Approximate values from a learned model for known or invented materials (not first-principles results)

| compound | symmetry | case | functional | remark | result |
|---|---|---|---|---|---|
| ZrIr₃/In₂AsP(110) Schottky junction | - | - | ML-r2SCAN with HSE06 band edges | this method failed a lab check | n-type Schottky barrier height -0.07 eV |
| amorphous Si94Mg4B2 oxynitride with 74% N | - | - | ML-r2SCAN+rVV10 | a learned potential made the glass | mass density ρ_m 2.90 g/cm3 |
| a-HfO₂ with a CaAg metal gate | - | - | ML-DFT-r2SCAN | a learned potential made the glass; this method failed a lab check | effective workfunction Φ_eff 3.28 eV |
| a-HfO₂ with a Nb₃Pb metal gate | - | - | ML-DFT-r2SCAN | a learned potential made the glass; this method failed a lab check | effective workfunction Φ_eff 4.01 eV |
| Fe₃Si/Cd₂SeTe(001) Schottky junction | - | - | ML-r2SCAN with HSE06 band edges | this method failed a lab check | n-type Schottky barrier height 0.07 eV |
| trigonal V₂ScNa₃O₈ | P3̄m1, no. 164 | - | ML-DD-r2SCANH | - | estimated band gap 6.21 eV |
| Sc2Mn3Ge | Ama2 | - | ML-DFT-r2SCAN | - | estimated band gap 0.00 eV |
| Li4SnGe2S6 | C2 | - | ML-DFT-r2SCAN | - | mean κ_lat at 300 K with no phonon–isotope scattering (r2SCAN phonon BTE) 1.22 W m-1 K-1 |
| P63mc ZnO(10-10) on Pnma SrY2O4(001) | - | - | ML-r2SCAN+rVV10 with HSE06 band edges | - | valence band offset E_v(ZnO) − E_v(SrY₂O₄) 0.18 eV |
| Na dissolved in Ag at 650 K | - | - | ML-DFT-r2SCAN | - | segregation free energy at grain boundaries (ΔF_seg) -0.25 eV |
| rhombohedral BaThB₂O₆ | R3̄, no. 148 | - | ML-DFT-r2SCAN | - | hole effective mass 2.46 mₑ |
| trigonal TaFe₃Ba₃Si₂O₁₄ | P321, no. 150 | - | ML-r2SCAN+U and HSE06 | - | high-frequency dielectric constant 3.52 |
| rhombohedral Y₂Po₄Mo₆C₉ | R3, no. 146 | - | ML-DFT-r2SCAN | - | intraband plasma frequency 1.85 eV |
| triclinic Ag₂Te₂O₇ | P1̄, no. 2 | neutral missing Te atom, tellurium chemical potential at its upper limit | ML-DFT-r2SCAN | - | formation energy 6.75 eV |
| CsNa2CuCl4 | Cmcm | (001) surface | ML-RPBE | - | RPBE adsorption energy of N 2.82 eV |
| Hf3WN6 | Cmc21 | - | ML-DFT-r2SCAN | - | ε_elec from r2SCAN 8.3 |
| Te(101̄0)/CuGaSe₂(110) heterostructure | - | - | ML-r2SCAN+rVV10 with HSE06 band edges | - | valence band offset E_v(Te) − E_v(CuGaSe₂) 0.47 eV |
| Rb2MgSe2 | Ibam | - | ML-DFT-r2SCAN | - | static ε_r 7.5 |
| niobium(V) oxide glass | - | - | ML-r2SCAN+rVV10 | a learned potential made the glass | modulus of elasticity in tension 64 GPa |
| rhombohedral In₃Ni₈Y(0001) surface | R3m, no. 160 | - | ML-RPBE | - | RPBE adsorption energy of C 2.26 eV |
| Ta-Na-O glass (cation ratio Ta:Na = 91:9) | - | - | ML-DFT-r2SCAN | a learned potential made the glass | static dielectric constant ε_0 18.7 |
| PbSnO₃/BaTiO₃, pseudomorphic on LSAT(001) | - | - | an ML model of a dielectric-dependent hybrid + spin-orbit coupling | this method failed a lab check | valence band offset E_v(PbSnO₃) − E_v(BaTiO₃) 0.32 eV |
| monoclinic Au₄MgBa₈(201) surface | C2/m, no. 12 | - | ML-r2SCAN+rVV10 | - | electron work function 2.47 eV |
| Sr2IrO4 | I4/mmm | - | ML-DFT-r2SCAN | without LO-TO splitting | top zone-centre optical mode 667 cm-1 |
| trigonal AlSiTe | P3̄m1, no. 164 | N at the Te position | an ML model of the study of a defect (r2SCAN, against HSE06's band edges, with one trapped carrier's self-interaction removed) | further charges may be stable | ΔE_f of the defect at midgap under optimal growth conditions for its formation 2.48 eV |
| TiSi₂(001) (Fddd)/AgAlSe₂(110) junction | - | - | ML-r2SCAN+rVV10 | this method failed a lab check | interface separation energy 1.22 J/m² |
| rhombohedral SnAs₄ | R3̄m, no. 166 | - | ML-rev-vdW-DF2 | - | formation energy 0.05 eV per atom |
| monoclinic ordered Sn₀.₂₅Ge₀.₇₅S | Pm, no. 6 | - | ML-DFT-HSE06 | - | estimated band gap 1.51 eV |
| orthorhombic HfCs₂Te₃ | Cmcm, no. 63 | - | ML-r2SCAN+rVV10 | - | m_e* 0.58 mₑ |
| crystalline Nb3MoN4 on amorphous SiO2 | - | - | ML-DFT-r2SCAN | a learned potential made the glass | unrelaxed W_ad 0.92 J/m² |
| PdTe on GaN(0001) | - | - | ML-r2SCAN with HSE06 band edges | this method failed a lab check | n-type Schottky barrier height 0.58 eV |
| CdSe/In0.6875Ga0.3125As0.625Sb0.375 on InP(001) | - | - | ML-HSE06 + spin-orbit coupling | this method failed a lab check | conduction band offset E_c(In₀.₆₈₇₅Ga₀.₃₁₂₅As₀.₆₂₅Sb₀.₃₇₅) − E_c(CdSe) 0.12 eV |